Neural-network predictions:

Q: What does ML-r2SCAN, quasi-harmonic to first order give for triclinic Zn<sub>2</sub>Al<sub>2</sub>PN<sub>5</sub> [P1]?
A: The r²SCAN orientation-averaged coefficient of linear thermal expansion at 300 K is 4.2 10⁻⁶/K.

Q: What does ML-DFT-r2SCAN give for monoclinic SiGe<sub>2</sub> [P2/c]?
A: The orientation-averaged linear expansion coefficient α(300 K) is 5.3 10⁻⁶/K.

Task: estimate the ML-r2SCAN with HSE06 band edges result for Mo on As's site in BeZnSn2As4 [I-4] (remark: further charges may be stable).
Answer: E(0/1+) - E<sub>VBM</sub> 0.12 eV

Q: What does ML-DFT-HSE06 give for Li3CaMnN3 [R-3]?
A: The predicted band gap is 2.62 eV.